Machine-learning estimates, not calculations

We ran surrogate r²SCAN+rVV10 on cubic PbTe(100) covered by cubic Ca$_3$PN(100) and found that its work of separation is 1.08 J/m².
When cubic CsHgF$_3$(100) covered by cubic Cu(110) is calculated with surrogate r²SCAN+rVV10 (remark: this method failed a lab check: work of separation), the work of separation is 1.91 J/m².
When cubic LaCd(110) covered by cubic Au(111) is calculated with surrogate r²SCAN+rVV10, the work of separation is 2.79 J/m².
When orthorhombic In$_4$Se$_3$(010) covered by cubic Pt(111) is calculated with surrogate r²SCAN+rVV10 (remark: this method failed a lab check: work of separation), the work of separation is 1.58 J/m².
We ran surrogate r²SCAN+rVV10 on hexagonal Nb$_3$S$_4$(11-20) covered by rhombohedral As(0001) and found that its work of separation is 0.46 J/m².
We ran surrogate r²SCAN+rVV10 on cubic SrN$_2$O$_6$(100) covered by tetragonal SnO(001) and found that its work of separation is 0.24 J/m².
We ran surrogate r²SCAN+rVV10 on the Sr(001)/Sr$_2$TiO$_4$(001) (K2NiF4 structure) interface (remark: this method failed a lab check: a work of adhesion's change between two substrates) and found that its work of separation is 0.57 J/m².
We ran surrogate r²SCAN+rVV10 on the Be(0001)/ZnGa$_2$O$_4$(001) (spinel structure) interface (remark: this method failed a lab check: a work of adhesion's change between two substrates) and found that its work of separation is 1.06 J/m².